| Formula | Symmetry | Functional | Cohesive energy [eV/atom] |
|---|---|---|---|
| Li2CuSb | F-43m | ML-r2SCAN | 2.87 |